Machine-learning estimates, not calculations

* Fm-3m ScS(100) on Im-3m W(110): ML-r2SCAN+rVV10 interface separation energy 2.24 J/m²
* Cmcm TaB(001) on C2/m Ni3Sn4(20-1): ML-r2SCAN+rVV10 interface separation energy 3.3 J/m²
* cubic PrCd (111)/tetragonal Na₂HgO₂ (110): ML-r2SCAN+rVV10 (remark: this method failed a lab check: work of separation) interface separation energy 1.8 J/m²
* cubic Ba₃SnO (111)/hexagonal AuSn (0001): ML-r2SCAN+rVV10 interface separation energy 2.16 J/m²
* cubic HoHg (110)/TiO₂ (101) (I4₁/amd): ML-r2SCAN+rVV10 (remark: this method failed a lab check: work of separation) interface separation energy 2.28 J/m²
* cubic LiTl (110)/orthorhombic ScGe₂ (021): ML-r2SCAN+rVV10 interface separation energy 1.39 J/m²
* I4/mmm Ca2ZnN2(001) on R-3m LiCoO2(10-14): ML-r2SCAN+rVV10 interface separation energy 1.04 J/m²
* NaCl (110) with a Sb (0001) overlayer: ML-r2SCAN+rVV10 (remark: this method failed a lab check: a work of adhesion's change between two substrates) work of interfacial separation per unit area 0.25 J/m²
* cubic HoHg (100)/cubic ZrN (100): ML-r2SCAN+rVV10 interface separation energy 2.32 J/m²
* cubic YH₂ (111)/rhombohedral Bi₂Te₂S (0001): ML-r2SCAN+rVV10 (remark: this method failed a lab check: work of separation) interface separation energy 0.84 J/m²
* P63mc BeO(10-10) on R-3m MgCN2(01-12): ML-r2SCAN+rVV10 interface separation energy 0.52 J/m²
* monoclinic Nb₆C₅ (110)/orthorhombic Zr₃AlN (010): ML-r2SCAN+rVV10 interface separation energy 3.93 J/m²
* HfSi₂ (111) with an Au (001) overlayer: ML-r2SCAN+rVV10 (remark: this method has passed no lab check, and failed one on pairs that react) work of interfacial separation per unit area 2.44 J/m²
* tetragonal TaP (103)/hexagonal Ta₂GaC (0001): ML-r2SCAN+rVV10 interface separation energy 4.24 J/m²
* orthorhombic Nb₃B₄ (001)/tetragonal GdVO₄ (110): ML-r2SCAN+rVV10 (remark: this method failed a lab check: work of separation) interface separation energy 2.07 J/m²
* Pnma NiSi(001) on F-43m ZnTe(110): ML-r2SCAN+rVV10 (remark: this method failed a lab check: work of separation) interface separation energy 0.89 J/m²
* cubic MgAu (111)/hexagonal NbAu₂ (112̄0): ML-r2SCAN+rVV10 interface separation energy 2.57 J/m²
* tetragonal Cu₂HgGeS₄ (001)/orthorhombic CaSnO₃ (010): ML-r2SCAN+rVV10 interface separation energy 0.9 J/m²
* cubic MgRh₂O₄ (100)/orthorhombic FeSe₂ (101): ML-r2SCAN+rVV10 interface separation energy 1.81 J/m²
* B-terminated MgB₂ (0001) with a CuZn (110) overlayer: ML-r2SCAN+rVV10 (remark: this method has passed no lab check, and failed one on pairs that react) work of interfacial separation per unit area 3.51 J/m²
* cubic NiAl (110)/cubic Th₃Sb₄ (110): ML-r2SCAN+rVV10 (remark: this method failed a lab check: work of separation) interface separation energy 1.86 J/m²
* R32 Ni3Se2(01-12) on Imma BaPbO3(121): ML-r2SCAN+rVV10 (remark: this method failed a lab check: work of separation) interface separation energy 1.08 J/m²
* tetragonal MoO₂ (101)/cubic FeCo (110): ML-r2SCAN+rVV10 interface separation energy 2.31 J/m²
* I4/mcm Ir3Si(001) on P4/nmm PrOI(001): ML-r2SCAN+rVV10 (remark: this method failed a lab check: work of separation) interface separation energy 0.57 J/m²